# Surrogate-model predictions for real and hypothetical materials (not calculations)

* AgNbO(SeO3)2 (space group Cmcm), (100) surface, from the bulk band edges: ML-r²SCAN+rVV10 ionisation energy 5.04 eV
* Tb6PtI10 (space group P-1), (112) surface, from the bulk band edges: ML-HSE (remark: 4f levels left out) ionisation energy 4.25 eV